ML estimates for possibly hypothetical materials (not first-principles results)

Formula & Symmetry & Case & Theory & Remark & Result \\
\hline
intermetallic Ba3Cu (101) & Cmcm, #63 & - & ML-r2SCAN+rVV10 & - & vacuum work function 2.48 eV \\
K2Li2Ce3YSe8 & P-1 & (023) surface & ML-r2SCAN+rVV10 & - & ionization potential 3.29 eV \\
PtEr2SeCl5 & Pmmn, #59 & - & ML-r2SCAN meta-GGA & - & rigidity modulus 11.9 GPa \\
Fe2Y2GeO8 & C2/m, #12 & - & ML-HSE06 hybrid DFT & - & ε_inf 4.07 \\
iridium aluminum silicide IrAl4Si & I4_1/amd, #141 & (001)-oriented surface & ML-r2SCAN meta-GGA & - & surface energy per unit area 1.44 J/m^2 \\
junction between AlGaN (Al content 93.75%) and InAlN (In content 37.5%), coherently strained to (10−10)-oriented Al0.1875Ga0.8125N & - & - & ML-HSE06+SOC & this method failed a lab check & VBO (Al0.9375Ga0.0625N relative to In0.375Al0.625N) -0.64 eV \\
junction between Ba0.5Sr0.5ZrO3 and SrZrO3, coherently strained to (001)-oriented BiAlO3 & - & - & an ML model of a dielectric-dependent hybrid+SOC & this method failed a lab check & VBO (Ba0.5Sr0.5ZrO3 relative to SrZrO3) 0.08 eV \\
Pb2OIF & Cmme, #67 & - & ML-HSE06 hybrid DFT & - & ε_inf 5.14 \\
PdBi6Ti10Sr16O47 & P-6, #174 & - & ML-HSE06 hybrid DFT & - & E_f -2.69 eV per atom \\
Nb3Ir on In2AsP(001) & - & - & ML-r2SCAN with HSE06 band edges & this method failed a lab check & n-SBH -0.02 eV \\
strontium calcium aluminum oxide Sr5Ca4Al2O12 & P-6m2, #187 & - & ML-r2SCAN meta-GGA & - & effective mass of electrons 0.53 m₀ \\
manganese tantalum telluride MnTa2Te6 & C2/m, #12 & (10-1)-oriented surface & ML-RPBE & - & RPBE adsorption energy of H 0.52 eV \\
Nb3Ge on c-BN(110) & - & - & ML-r2SCAN meta-GGA & - & interfacial energy 3.41 J/m^2 \\
TaON & P2_1/c, #14 & N antisite on the O site (N_O) & ML-r2SCAN with HSE06 band edges & further charges may be stable & trap level E_t − E_v (0/-) 0.86 eV \\
Cr2Pt4Si & I4/mmm & - & ML-r2SCAN meta-GGA & - & bulk elastic modulus 202 GPa \\
junction between AlGaP (Al content 93.75%) and AlAsP (P content 43.75%), coherently strained to (001)-oriented InP & - & - & ML-HSE06+SOC & this method failed a lab check & VBO (Al0.9375Ga0.0625P relative to AlAs0.5625P0.4375) -0.09 eV \\
rhombohedral PdCoO2(01-12) on a hexagonal Be(0001) substrate & - & - & ML-r2SCAN+rVV10 & this method failed a lab check & ideal work of separation (W_sep) 2.87 J/m^2 \\
CsSc3Nb2W2O16 & P2/c & - & ML-r2SCAN meta-GGA & - & rigidity modulus 41.0 GPa \\
Pd(111)/1L-arsenene junction & - & - & ML-r2SCAN+rVV10 with HSE06 band edges & this method failed a lab check & n-SBH 0.99 eV \\
niobium iron carbide NbFe2C2 & P-3m1, #164 & (0001)-oriented surface & ML-r2SCAN meta-GGA & - & vacuum work function 4.28 eV \\
amorphous Mg2Al2O5 on top of GaN & - & - & ML-r2SCAN with hybrid band edges & a learned potential made the glass; this method failed a lab check & CBO (Mg2Al2O5 relative to GaN) 1.76 eV \\
magnesium cobalt germanide MgCo2Ge2 & I4/mmm, #139 & - & ML-r2SCAN meta-GGA & - & intraband plasma frequency 4.20 eV \\
Al2O3-SiO2-ZrO2 glass (26.7 mol% SiO2 and 25.2 mol% ZrO2, balance Al2O3) & - & - & ML-r2SCAN+rVV10 & a learned potential made the glass & E 132 GPa \\
K3SbTe3Se & R3m, #160 & - & ML-r2SCAN and r2SCAN+rVV10 & - & low-frequency dielectric constant 8.9 \\
intermetallic LaYMgGa & P-3m1, #164 & - & ML-r2SCAN meta-GGA & - & E_f -0.36 eV per atom \\
amorphous As79Sc16La5 oxide & - & - & an ML model of a learned potential & - & ρ 3.73 g/cm³ \\
ZnIn2SiN4 & P21/c & - & ML-r2SCAN meta-GGA & - & low-frequency dielectric constant 11.8 \\
cesium barium cadmium iodide Cs2BaCdI6 & P2_1/c, #14 & (11-1)-oriented surface & ML-r2SCAN+rVV10 & - & surface energy per unit area 0.23 J/m^2 \\
Cs3Ir2H9 & P63/mmc & H vacancy & ML-r2SCAN with HSE06 band edges & further charges may be stable & trap level E_t − E_v (0/-) 2.91 eV \\
YTlSiO4 (210) & Pnma, #62 & - & ML-r2SCAN meta-GGA & - & ionization potential 5.92 eV \\
CaSrP2O7 & P-1, #2 & - & ML-r2SCAN meta-GGA & - & low-frequency dielectric constant 8.8 \\
cesium rubidium tin selenide CsRbSn2Se3 & C2, #5 & - & ML-DD-r2SCANH with spin-orbit coupling & - & estimated band gap 2.12 eV \\